README: all listed values are machine-learned estimates of what the stated method would give and should not be cited as calculations or measurements. Some random noise has been added.

The ML-r2SCAN result for the relaxed separation work of Ir(111)/Pt-ended delafossite-type PtCoO2(0001) with 0.57 ML of S between film and substrate (remark: not checked against measurements) is 2.2 J/m2.
What does ML-r2SCAN give for the relaxed interfacial work of separation of a film of Pt(111) on delafossite-type PdCoO2(01-12) with 10.6 atoms of Cl per square nanometre at the interface (remark: not checked against measurements)? 0.6 J/m².
With exchange and correlation described by ML-r2SCAN+rVV10, the work of separation (relaxed, with the impurity staying on whichever surface gives the lower energy) for a film of Cr(110) on NiGe(210) (MnP structure) with Cl at an areal density of 4.0 nm^-2 at the interface (remark: this method has passed no lab check, and failed one on pairs that react) is 1.4 J/m2.
In the ML-r2SCAN description of the interface between Fe(110) and MnP-type NiGe(011) containing B at an areal density of 6.5 nm^-2 (remark: not checked against measurements), the interfacial work of separation is about 3.1 J/m2.
We report the ML-r2SCAN+rVV10 relaxed adhesion energy (work per area to split the interface, minimized over which surface keeps the impurity) for the Ru(0001)/spinel-type MgGa2O4(001) junction incorporating B at 3.6 atoms per nm² (remark: this method failed a lab check: a work of adhesion's change between two substrates) as 1.9 J/m2.
For an overlayer of Pd(111) on VB(111) (CrB structure) with an amount of N equivalent to 1/3 ML at the buried interface (remark: not checked against measurements), the relaxed separation energy per unit area at the ML-r2SCAN level of theory is 2.5 J/m².
In this work, the relaxed separation work for W(110) bonded to TiSi-ended Ti5Si3(10-11) (Mn5Si3 structure) with Zr at a dose of 4.1e14 cm^-2 in between (remark: not checked against measurements) at the ML-r2SCAN level is 3.5 J/m².
With the ML-r2SCAN+rVV10 functional, the work of separation after relaxation for baddeleyite-type ZrO2(001) covered first with S impurities at 9.9e14 cm⁻² and then with Ir(111) (remark: this method failed a lab check: a work of adhesion's change between two substrates) works out to 0.46 J/m2.
For a system consisting of wurtzite-type BeO(11-20) coated with Ta(110), with H at a coverage of 0.44 ML at the boundary (remark: this method failed a lab check: a work of adhesion's change between two substrates), the ML-r2SCAN+rVV10 relaxed work of separation is about 0.84 J/m².
The ML-r2SCAN value of the relaxed work of separation (impurity left on the energetically preferred surface) for Cu(111) on N-ended tungsten carbide-type TaN(10-12) with 7.8 atoms of Al per square nanometre where the two meet (remark: not checked against measurements) is 2.35 J/m2.
ML-r2SCAN work of separation for an overlayer of Ir(111) on M′-fergusonite-type YTaO4(010) with 3.7 atoms/nm² of C at the buried interface (remark: not checked against measurements): about 0.2 J/m2.
With the ML-r2SCAN+rVV10 functional, the work of adhesion (energy per area to part the interface into relaxed surfaces, leaving the impurity where the energy is lower) for Pd(001) in contact with Sr-ended SrHfO3(101) (orthorhombic perovskite structure) across an interface containing 7.5 Mg atoms per square nanometre (remark: this method failed a lab check: a work of adhesion's change between two substrates) works out to 1.59 J/m2.
The impurity-modified work of separation obtained with ML-r2SCAN for the Ta(110)/In2O3(110) (bixbyite structure) interface with a sheet density of 4.1e14 C atoms per cm² (remark: not checked against measurements) is 3.0 J/m2.
ML-r2SCAN+rVV10 predicts the relaxed adhesion energy (work per area to split the interface, minimized over which surface keeps the impurity) for the Mo(110)-on-tetragonal zirconia-type ZrO2(001) interface carrying 7.7 S atoms per square nanometre (remark: this method failed a lab check: a work of adhesion's change between two substrates) to be about 0.5 J/m2.
Turning to the interface between La(001) and A-type sesquioxide-type La2O3(0001) containing 3.7 atoms/nm² of C (remark: this method failed a lab check: a work of adhesion's change between two substrates), the ML-r2SCAN+rVV10 relaxed adhesion energy (work per area to split the interface, minimized over which surface keeps the impurity) amounts to 1.25 J/m².
We report the ML-r2SCAN film-substrate work of separation (including relaxation, with the impurity remaining on the surface where it is more stable) for Ru-ended RuSi(111) (caesium chloride structure) coated with Cu(111), with Cl at 1/3 monolayer coverage at the boundary (remark: not checked against measurements) as 0.39 J/m2.
